Values estimated by a neural network for real and hypothetical materials (not first-principles results)

Compound & Functional & Grain-boundary segregation free energy ΔG_seg [eV] \\
\hline
Cu(Y) alloy at 700 K & ML-r²SCAN & -1.42 \\
Al(Ga) alloy at 550 K & ML-r²SCAN & -0.23 \\
Rh(Be) alloy at 550 K & ML-r²SCAN & -0.60 \\
Rh(Tl) alloy at 400 K & ML-r²SCAN & -0.84 \\
Ag(Cr) alloy at 900 K & ML-r²SCAN & -0.03 \\
Rh(Ni) alloy at 550 K & ML-r²SCAN & -0.20 \\
Li in Pd at 600 K & ML-r²SCAN & -0.02 \\
Au(Pd) alloy at 450 K & ML-r²SCAN & -0.05 \\
W(Ge) alloy at 900 K & ML-r²SCAN & -1.47 \\
I in Ni at 800 K & ML-r²SCAN & -1.31 \\
Ti(Br) alloy at 600 K & ML-r²SCAN & -0.54 \\
Ta(Zn) alloy at 400 K & ML-r²SCAN & -0.77 \\